| Compound | Symmetry | Case | Theory | Defect formation energy [eV] |
|---|---|---|---|---|
| PdY4Si3 | Pmm2, no. 25 | neutral vacant Pd site (Va_Pd), Pd-rich | ML-r²SCAN | 2.4 |
| InSi2GeS | I4/mmm | neutral In vacancy, In-rich | ML-r²SCAN | 1.5 |
| Co8Ce3Pr5 | R-3m, no. 166 | neutral vacant Co site (Va_Co), Co-rich | ML-r²SCAN | 0.2 |
| MoWB2 | I4_1md, no. 109 | neutral vacant B site (Va_B), B-rich | ML-r²SCAN | 0.5 |
| Zr2NiPt3C4 | P-4m2 | neutral Ni vacancy, Ni-rich | ML-r²SCAN | 1.0 |
| Al7GaCu4Pt4 | P4/mmm, no. 123 | neutral vacant Cu site (Va_Cu), Cu-rich | ML-r²SCAN | -0.2 |
| SnNi | F-43m, no. 216 | neutral vacant Sn site (Va_Sn), Sn-rich | ML-r²SCAN | 2.1 |
| lithium orthoantimonate | P6_3, no. 173 | neutral vacant O site (Va_O), O-rich | ML-r2SCAN+rVV10 | 3.3 |